{"formula": "SrSnO3/LaScO3 heterojunction on YInO3(001)", "xc": "an ML model of a dielectric-dependent hybrid + SOC", "remark": "this method failed a lab check", "electron barrier from the first layer into the second [eV]": 2.52}
{"formula": "β-Al0.5In0.25Ga1.25O3/β-Ga1.5In0.5O3 heterojunction on β-Al0.75In0.25GaO3(001)", "xc": "an ML model of a dielectric-dependent hybrid + SOC", "remark": "this method failed a lab check", "electron barrier from the first layer into the second [eV]": -0.53}
{"formula": "β-AlGaO3/β-Al0.75In0.25GaO3 on β-AlGaO3(001)", "xc": "an ML model of a dielectric-dependent hybrid + SOC", "remark": "this method failed a lab check", "electron barrier from the first layer into the second [eV]": -0.58}
{"formula": "PbSn0.5Zr0.5O3/YInO3 heterojunction on PrScO3(001)", "xc": "an ML model of a dielectric-dependent hybrid + SOC", "remark": "this method failed a lab check", "electron barrier from the first layer into the second [eV]": 1.00}
{"formula": "β-In0.5Al1.5O3/β-Al2O3 heterojunction on β-Al0.5Ga1.5O3(010)", "xc": "an ML model of a dielectric-dependent hybrid + SOC", "remark": "this method failed a lab check", "electron barrier from the first layer into the second [eV]": 1.31}
{"formula": "β-Ga1.25Al0.75O3/β-Al0.5In0.25Ga1.25O3 heterojunction on β-AlGaO3(010)", "xc": "an ML model of a dielectric-dependent hybrid + SOC", "remark": "this method failed a lab check", "electron barrier from the first layer into the second [eV]": -0.64}
{"formula": "LaSc0.75Al0.25O3/SrTiO3 heterojunction on Ba0.5Pb0.5TiO3(001)", "xc": "an ML model of a dielectric-dependent hybrid + SOC", "remark": "this method failed a lab check", "electron barrier from the first layer into the second [eV]": -2.65}
{"formula": "β-Ga1.25Al0.75O3/β-AlGa0.5In0.5O3 heterojunction on β-Al0.75Ga1.25O3(−201)", "xc": "an ML model of a dielectric-dependent hybrid + SOC", "remark": "this method failed a lab check", "electron barrier from the first layer into the second [eV]": -0.40}
{"formula": "Ca0.5Pb0.5Zr0.75Hf0.25O3/PbTiO3 on NaSbO3(001)", "xc": "an ML model of a dielectric-dependent hybrid + SOC", "remark": "this method failed a lab check", "electron barrier from the first layer into the second [eV]": -1.89}
{"formula": "PbHfO3/YScO3 heterojunction on PbSnO3(001)", "xc": "an ML model of a dielectric-dependent hybrid + SOC", "remark": "this method failed a lab check", "electron barrier from the first layer into the second [eV]": 2.28}
{"formula": "Ba0.5Pb0.5SnO3/NaSbO3 on PbHfO3(001)", "xc": "an ML model of a dielectric-dependent hybrid + SOC", "remark": "this method failed a lab check", "electron barrier from the first layer into the second [eV]": -1.10}
{"formula": "SrSnO3/K0.5Na0.5Nb0.5Sb0.5O3 heterojunction on Sr0.5Pb0.5Zr0.5Ti0.5O3(001)", "xc": "an ML model of a dielectric-dependent hybrid + SOC", "remark": "this method failed a lab check", "electron barrier from the first layer into the second [eV]": 0.29}
{"formula": "PbZrO3/Sr0.5Ba0.5HfO3 heterojunction on LaInO3(001)", "xc": "an ML model of a dielectric-dependent hybrid + SOC", "remark": "this method failed a lab check", "electron barrier from the first layer into the second [eV]": 1.41}
{"formula": "SrSnO3/LaScO3 heterojunction on SrTiO3(001)", "xc": "an ML model of a dielectric-dependent hybrid + SOC", "remark": "this method failed a lab check", "electron barrier from the first layer into the second [eV]": 2.37}
{"formula": "β-Al1.5In0.25Ga0.25O3/β-Al0.75In0.5Ga0.75O3 on β-Ga2O3(−201)", "xc": "an ML model of a dielectric-dependent hybrid + SOC", "remark": "this method failed a lab check", "electron barrier from the first layer into the second [eV]": -0.80}
{"formula": "β-Al0.75In0.5Ga0.75O3/β-In0.25Al0.75GaO3 heterojunction on β-Al0.25Ga1.75O3(010)", "xc": "an ML model of a dielectric-dependent hybrid + SOC", "remark": "this method failed a lab check", "electron barrier from the first layer into the second [eV]": 0.59}